Task: estimate the ML-DD-r2SCANH with spin-orbit coupling result for RaScGaO4 (space group P212121).
Answer: estimated E_g 6.49 eV

Task: estimate the ML-HSE result for La5Mn3NbO16 (space group Pbcn).
Answer: estimated E_g 2.92 eV

Q: What does ML-HSE give for MgZnHg2Te3O (space group P-1)?
A: The estimated E_g is 0.83 eV.

Task: estimate the ML-HSE result for Ba8In3Ag3Te14 (space group P21/m).
Answer: estimated E_g 1.64 eV

Q: What does ML-DD-r2SCANH give for ErLa(BO3)2 (space group R-3) (remark: 4f levels left out)?
A: The estimated E_g is 8.45 eV.

Q: What does ML-HSE06 with spin-orbit coupling give for perovskite calcium hafnium sulfide?
A: The estimated E_g is 2.15 eV.

Task: estimate the ML-HSE result for SrY3Tm2FeO10 (space group Pnma) (remark: 4f levels left out).
Answer: estimated E_g 3.78 eV

Task: estimate the ML-HSE result for CaHgTi2O6 (space group R32).
Answer: estimated E_g 3.29 eV

Task: estimate the ML-HSE result for FeRh2Pt2 (space group Immm).
Answer: estimated E_g 0.00 eV

Task: estimate the ML-HSE result for Mg2GaTaN4 (space group I-4).
Answer: estimated E_g 4.20 eV

Task: estimate the ML-HSE result for ZnIn2Se2S2 (space group P-42m).
Answer: estimated E_g 2.04 eV

Task: estimate the ML-HSE result for K3Ce6Eu2Br24Cl5 (space group P-3m1).
Answer: estimated E_g 0.79 eV

Task: estimate the ML-HSE result for Cs2AuSi (space group C2/c).
Answer: estimated E_g 0.73 eV

Task: estimate the ML-HSE result for In5As2Ru3O15 (space group P21/c).
Answer: estimated E_g 0.91 eV

Q: What does ML-HSE give for Al5MoO9 (space group P-3)?
A: The estimated E_g is 3.63 eV.

Task: estimate the ML-G0W0 with spin-orbit coupling result for Zn15In2GaTe12O6 (space group P213).
Answer: estimated E_g 0.74 eV